Predictions of a model fitted to DFT for known or invented materials.

InB3S4 [P63mc] by ML-r²SCAN -> high-frequency dielectric constant ε_∞ (r2SCAN) 6.53
ZrNi2Ga on top of O-terminated diamond (111) by ML-r²SCAN -> interface energy -5.03 J m-2
Mo on O-terminated diamond(111) by ML-r²SCAN -> interface energy -3.78 J m-2
K2Na2H2Br3Cl3 [C2/c] by ML-r2SCAN+rVV10 -> hole mass 4.9 m_0
a-Hf0.59Ta0.23Si0.18O2.115 by ML-r2SCAN+rVV10 (remark: a learned potential made the glass) -> mass density 7.68 g/cm3
MnHf2GeAl8 [Pc] by ML-r²SCAN -> heat of formation -0.30 eV per atom
Sr2ReAl3 [R-3m], (02-21) surface by ML-r2SCAN+rVV10 -> work function Φ 3.04 eV
amorphous Tm0.9La0.1O1.5 on SiGe by ML-r2SCAN with hybrid band edges (remark: a learned potential made the glass; this method failed a lab check; 4f levels left out) -> conduction band offset of Tm0.9La0.1O1.5 with respect to SiGe 2.12 eV
Na6Ge2S7 [C2/c] by ML-r2SCAN and r2SCAN+rVV10 -> static dielectric constant ε_0 9.2
Zn0.375Cd0.625Se/AlAs0.375Sb0.625 on GaSb(001) by ML-HSE06 with spin–orbit coupling (remark: this method failed a lab check) -> conduction band offset of AlAs0.375Sb0.625 with respect to Zn0.375Cd0.625Se 0.86 eV
KTmO2 [R-3m], at 300 K by ML-r²SCAN -> k_L (no isotope scattering) 10.4 W m-1 K-1
β-AlGaO3/β-Ga2O3 on β-Al1.25Ga0.75O3(001) by an ML model of a dielectric-dependent hybrid with spin–orbit coupling (remark: this method failed a lab check) -> valence band offset of β-AlGaO3 with respect to β-Ga2O3 -0.12 eV